Properties predicted by machine learning for real and hypothetical materials (not first-principles results).

Task: estimate the ML-r2SCAN meta-GGA result for the Cu host with Se solute at T = 750 K.
Answer: segregation free energy at grain boundaries (ΔF_seg) -0.8 eV

Task: estimate the ML-r2SCAN meta-GGA result for a Zr3Tl/a-Al2O3 gate stack (remark: a learned potential made the glass; this method failed a lab check).
Answer: effective work function (EWF) 3.8 eV

Task: estimate the ML-r2SCAN+rVV10 and HSE06 result for C8H20N2GaO6 (P-1).
Answer: ε_s 4.1

Q: What does ML-r2SCAN+U+rVV10 give for Ca4MnCdCl12 (calcium manganese cadmium chloride) (R-3m)?
A: The CBM effective mass is 0.8 m_0.

Q: What does ML-r2SCAN meta-GGA give for the Na-Eu-Sn compound Na10EuSn12 (I-43m) (temperature: 300)?
A: The κ_L (avg., isotopically pure, 300 K, r2SCAN-BTE) is 0.5 W/m·K.

Q: What does ML-r2SCAN+rVV10 give for amorphous Hf55Al23Zr22 oxynitride with 23% N (remark: a learned potential made the glass)?
A: The Young's modulus is 157 GPa.

Task: estimate the ML-r2SCAN+rVV10 result for Cu2Cs2SiSe4 (C222).
Answer: hole eff. mass 1.5 m_0

Task: estimate the ML-HSE06 + spin-orbit coupling result for the InP0.4375As0.5625–Al0.625In0.375As heterointerface, coherently strained to (110)-oriented InP (remark: this method failed a lab check).
Answer: conduction-band offset (In0.375Al0.625As minus InAs0.5625P0.4375) 0.5 eV

Q: What does ML-r2SCAN+rVV10 give for the (10-10) surface plane of Hf3Al3C5 (hafnium aluminum carbide) (P63/mmc)?
A: The work function φ is 3.7 eV.

Q: What does ML-HSE06, on the structure from r2SCANh give for LuNbO4 (lutetium niobium oxide) (I41/amd)?
A: The ion-clamped dielectric constant from the HSE06 hybrid functional is 3.7.

Q: What does ML-RPBE give for the (11-20) surface plane of Sc-Cu-Al compound Sc3Cu2Al (P-3m1)?
A: The *OH adsorption energy ΔE from RPBE is -2.2 eV.

Q: What does an ML model of a dielectric-dependent hybrid + spin-orbit coupling give for the lead hafnate–Bi0.5Y0.5ScO3 heterointerface, coherently strained to (001)-oriented Ba0.5Pb0.5SnO3 (remark: this method failed a lab check)?
A: The valence-band offset (PbHfO3 minus Y0.5Bi0.5ScO3) is 0.1 eV.

Task: estimate the ML-r2SCAN meta-GGA result for amorphous FeNbSi (atomic ratio Fe:Nb:Si = 76:17:7) (remark: a learned potential made the glass; the modulus is about 15% above a fully relaxed glass's).
Answer: Young's modulus 145 GPa

Q: What does ML-HSE06 hybrid DFT give for MoN2 (molybdenum nitride) (P63/mmc)?
A: The estimated band-gap energy is 1.4 eV.

Q: What does ML-r2SCAN meta-GGA give for Au9Se8 (gold selenide) (P1)?
A: The estimated band-gap energy is 0.0 eV.

Task: estimate the ML model of a learned potential result for amorphous Si–Sr–Al–O (20 at.% Si, 9.1 at.% Sr, 8.7 at.% Al and 62.2 at.% O).
Answer: ρ_mass 2.9 g/cm3